Q: What does ML-r2SCAN meta-GGA give for Ba4La4Ga2Pt (space group R3m)?
A: The estimated band gap is 0.00 eV.

Q: What does ML-r2SCAN+rVV10 give for La2YZrAs4 (space group #10)?
A: The estimated band gap is 0.00 eV.

Q: What does ML-r2SCAN+rVV10 give for K2GeO3 (space group #36)?
A: The estimated band gap is 3.85 eV.

Q: What does ML-r2SCAN+rVV10 give for Bi2TiO5 (space group Cmc21)?
A: The estimated band gap is 3.08 eV.

Q: What does ML-r2SCAN meta-GGA give for BaCa3Mg13Ga2Au2 (space group #164)?
A: The estimated band gap is 0.00 eV.

Task: estimate the ML-r2SCAN meta-GGA result for SrRh2SnAg (space group P4/nmm).
Answer: estimated band gap 0.00 eV

Task: estimate the ML-r2SCAN meta-GGA result for ZnTeO4 (space group #15).
Answer: estimated band gap 2.05 eV

Q: What does ML-r2SCAN meta-GGA give for BaPtZn2V (space group Imm2)?
A: The estimated band gap is 0.00 eV.

Task: estimate the ML-r2SCAN+rVV10 result for ZnPt2Au (space group #139).
Answer: estimated band gap 0.00 eV

Task: estimate the ML-r2SCAN meta-GGA result for Lu3CeO (space group #221).
Answer: estimated band gap 0.00 eV

Task: estimate the ML-r2SCAN meta-GGA result for LaIr3Zn2 (space group R3m).
Answer: estimated band gap 0.00 eV

Task: estimate the ML-r2SCAN meta-GGA result for RbGaSn2F8 (space group P-1).
Answer: estimated band gap 4.11 eV

Q: What does ML-optB86b-vdW give for Ho2Cu3ScO6 (space group P63/mcm) (remark: 4f levels left out)?
A: The estimated band gap is 2.53 eV.

Q: What does ML-r2SCAN meta-GGA give for Zn4CrPd2Pt4 (space group #6)?
A: The estimated band gap is 0.00 eV.

Task: estimate the ML-r2SCAN+rVV10 result for YMnC2 (space group #194).
Answer: estimated band gap 0.00 eV

Task: estimate the ML-r2SCAN meta-GGA result for BeIn2SiP4 (space group #121).
Answer: estimated band gap 1.55 eV

Task: estimate the ML-r2SCAN meta-GGA result for Zn5F3 (space group #123).
Answer: estimated band gap 0.00 eV

Q: What does ML-r2SCAN meta-GGA give for TaMo2B4 (space group #71)?
A: The estimated band gap is 0.00 eV.

Task: estimate the ML-r2SCAN meta-GGA result for Ca5Mo3S2O20 (space group #69).
Answer: estimated band gap 3.54 eV

Q: What does ML-r2SCAN meta-GGA give for CaY4Co3Rh2Pb3 (space group Pmmm)?
A: The estimated band gap is 0.00 eV.

Task: estimate the ML-r2SCAN meta-GGA result for Rh3PdIn3Ge (space group R3m).
Answer: estimated band gap 0.00 eV

Task: estimate the ML-r2SCAN meta-GGA result for Pm3Al20P6 (space group #64) (remark: 4f levels left out).
Answer: estimated band gap 0.00 eV

Task: estimate the ML-r2SCAN meta-GGA result for AlAg4RhAu11 (space group #12).
Answer: estimated band gap 0.00 eV

Task: estimate the ML-r2SCAN meta-GGA result for MnCoSn (space group Pnma).
Answer: estimated band gap 0.00 eV